Values estimated by a neural network for possibly hypothetical materials

According to ML-r²SCAN, AsHfPd₆ (space group Cmcm) has a formation energy per atom of -0.58 eV per atom. At the ML-r²SCAN+rVV10 with HSE06 band edges level, monolayer WSe2 on TaC(100) (remark: this method failed a lab check) shows a barrier height Φ_Bn of 0.33 eV. At the ML-r²SCAN level, the Au host with Cd solute at T = 600 K shows a grain boundary segregation free energy of -0.23 eV. At the ML-r²SCAN+rVV10 with HSE06 band edges level, antisite tellurium on the manganese sublattice (Te_Mn) in MnNa₄S₃Te (space group F4̄3m) (at the allowed chemical potentials that minimize its formation energy) (remark: further charges may be stable) shows an E_form (E_F at midgap) of 1.46 eV.